These calculated values have been blurred a little, so none is exact

Task: estimate the approximate HSE06 result for the La_Hf-Mg_Hf pair in polar orthorhombic HfO2 (remark: the host may rearrange around Mg_Hf(0)).
Answer: binding energy with pair and constituents neutral 1.71 eV

Q: What does approximate HSE06 give for As on the Si sublattice paired with the Cl_C substitutional defect at nearest-neighbour distance in 4H-SiC?
A: The binding energy (positive if they attract) (As_Si(+1) + Cl_C(+2) → As_Si–Cl_C(+3)) is -0.14 eV.

Task: estimate the approximate HSE06 result for Mn at a site normally held by Ga next to N at an interstitial site in wurtzite GaN.
Answer: binding energy (attraction positive) for Mn_Ga(+1) + N_i(+1) → Mn_Ga–N_i(+2) 0.69 eV

Task: estimate the approximate HSE06 result for a La_Zr substitution beside a carbon atom occupying an oxygen site in Hf0.5Zr0.5O2 in hafnia's polar orthorhombic form, with Hf and Zr in alternate (001) planes (remark: the host may rearrange around C_O–La_Zr(+3)).
Answer: +3/+1 ionization level above the VBM 2.45 eV

Q: What does approximate HSE06 give for Ge on Al's site next to S on N's site in wurtzite AlN?
A: The equilibrium binding energy at the conduction band's bottom is 1.15 eV.

Task: estimate the approximate HSE06 result for Ga_int^+1 in InP [F-43m] (zinc-blende).
Answer: migration energy (in all three dimensions) 1.16 eV

Q: What does approximate HSE06 give for the first-neighbour pair formed by the N vacancy and Mg occupying one B site in BN [F-43m]?
A: The CBM-referenced depth of ε(-1/-2) is -0.01 eV.

Q: What does approximate HSE06 give for Mg on Si's site next to interstitial F in quartz (SiO2) [P3221] (remark: Mg_Si–F_i(+2) can rearrange into a lower defect; the host may rearrange around Mg_Si–F_i(+2); Mg_Si–F_i(+1) can rearrange into a lower defect; the host may rearrange around Mg_Si–F_i(+1); Mg_Si–F_i can rearrange into a lower defect)?
A: The ε(+2/+1) − E_V is -0.02 eV.

Task: estimate the approximate HSE06 result for a complex of chlorine on the oxygen site and scandium in place of one zirconium atom in monoclinic ZrO2.
Answer: binding energy at E_F = mid-gap 0.61 eV

Q: What does approximate HSE06 give for a complex of substitutional Zn on the Si site and interstitial Li at nearest-neighbour separation in diamond cubic Si [Fd-3m]?
A: The reaction energy gain for Zn_Si(-1) + Li_i(+1) → Zn_Si–Li_i(0) is 0.94 eV.

Q: What does approximate HSE06 give for Si substituting for Al paired with a Zn_Al substitution in alpha-Al2O3?
A: The binding energy (positive if they attract) (Si_Al(+1) + Zn_Al(0) → Si_Al–Zn_Al(+1)) is -0.1 eV.

Q: What does approximate HSE06 give for Zr in place of one Ga atom paired with an extra, interstitial H atom in beta-Ga2O3 [C2/m]?
A: The +2/0 level, VBM-referenced is 4.12 eV.